Cs3K9In2P6 [P21]
functional: ML-r2SCAN+rVV10
effective hole mass: 6 m_e

Cs2LaBiS4 [P2/m]
functional: ML-r2SCAN+rVV10
effective hole mass: 1.1 m_e